Surrogate-model predictions

| crystal | space group | system | theory | result |
|---|---|---|---|---|
| diamond-cubic Ge | Fd-3m | substitutional Au impurity adjacent to a substitutional S impurity | estimated HSE06 | complex binding energy for neutral defects (isolated defects minus complex) 1.83 eV |
| monoclinic HfO2 | P21/c | Ca on Hf's site next to Te on O's site | ML-HSE06 | complex binding energy for (Ca<sub>Hf</sub>–Te<sub>O</sub>)<sup>+2</sup> formed from Ca<sub>Hf</sub><sup>-2</sup> + Te<sub>O</sub><sup>+4</sup> (isolated defects minus complex) 2.99 eV |
| indium gallium zinc oxide InGaZnO<sub>4</sub> | P2/m | B incorporated on the Zn sublattice adjacent to Sr incorporated on the In sublattice, an ordered alloy | estimated HSE06 | complex binding energy for (B<sub>Zn</sub>–Sr<sub>In</sub>)<sup>0</sup> formed from B<sub>Zn</sub><sup>+1</sup> + Sr<sub>In</sub><sup>-1</sup> (isolated defects minus complex) 0.63 eV |
| wurtzite AlN | P6<sub>3</sub>mc | As incorporated on the N sublattice adjacent to an Al-site vacancy | ML-estimated HSE06 | complex binding energy for (As<sub>N</sub>–V<sub>Al</sub>)<sup>+1</sup> formed from As<sub>N</sub><sup>+1</sup> + V<sub>Al</sub><sup>0</sup> (isolated defects minus complex) 5.39 eV |
| 4H-SiC | P6<sub>3</sub>mc | Au incorporated on the C sublattice adjacent to O incorporated on the C sublattice | surrogate HSE06 | complex binding energy for neutral defects (isolated defects minus complex) 3.09 eV |
| zircon (ZrSiO<sub>4</sub>) | - | Al incorporated on the Si sublattice adjacent to Sr incorporated on the Zr sublattice | ML-predicted HSE06 | complex binding energy for (Al<sub>Si</sub>–Sr<sub>Zr</sub>)<sup>0</sup> formed from Al<sub>Si</sub><sup>0</sup> + Sr<sub>Zr</sub><sup>0</sup> (isolated defects minus complex) 0.46 eV |
| beta-Ga2O3 | C2/m | Ag on Ga's site next to C on O's site | estimated HSE06 | complex binding energy for neutral defects (isolated defects minus complex) 3.53 eV |
| alpha-Al<sub>2</sub>O<sub>3</sub> | R-3c | Be incorporated on the Al sublattice adjacent to Mg incorporated on the Al sublattice | surrogate HSE06 | complex binding energy for Fermi level at the conduction band minimum (isolated defects minus complex) -0.45 eV |
| zinc-blende GaAs | F-43m | La on Ga's site next to Ta on Ga's site | ML-predicted HSE06 | complex binding energy for Fermi level in the middle of the gap (isolated defects minus complex) 0.12 eV |
| m-ZrO<sub>2</sub> | - | Sr incorporated on the Zr sublattice adjacent to a C interstitial defect | ML-estimated HSE06 | complex binding energy for (Sr<sub>Zr</sub>–C<sub>i</sub>)<sup>-2</sup> formed from Sr<sub>Zr</sub><sup>-2</sup> + C<sub>i</sub><sup>0</sup> (isolated defects minus complex) 0.53 eV |
| h-BN | P63/mmc | F on N's site next to interstitial Cl | ML-HSE06 | complex binding energy for neutral defects (isolated defects minus complex) 3.18 eV |
| 2H-WSe<sub>2</sub> | - | Fe incorporated on the W sublattice adjacent to Na incorporated on the W sublattice | ML-estimated HSE06 | complex binding energy for neutral defects (isolated defects minus complex) 0.64 eV |